Approximate values from a learned model for known or invented materials (not calculations)

AlCo2Bi2 (space group P4/nmm) by ML-r²SCAN → transport spin polarization 34 %
SrYB4Mo4 (space group P3m1) by ML-r²SCAN → transport spin polarization 1 %